At the ML-r2SCAN with HSE06 band edges level, As on Al's site in GaAl3As4 [P-43m] (remark: further charges may be stable) shows a transition level below conduction band (0/-1) of 0.01 eV.

According to ML-r2SCAN+rVV10 shifted to the HSE06 gap, P24H20N4O4 [P-1] has a birefringence at long wavelengths of 0.250.